At the ML-DFT (r2SCAN) level, YSc7Fe8P8 [#123] shows a compression modulus of 119 GPa. At the ML-DFT (r2SCAN) level, HfBr2 [#194] shows a shear elastic modulus of 18.0 GPa. According to ML-hybrid DFT (HSE06), the (031) face of Ba2SrFe6S12O36 [#15] (from the bulk band edges) has an ionisation energy of 6.64 eV. At the ML-r²SCAN with HSE06 band edges level, titanium incorporated on the niobium sublattice in LuNbO4 [#15] (in the growth environment that most promotes this defect) (remark: further charges may be stable) shows a defect formation enthalpy with the Fermi energy at midgap of -0.51 eV.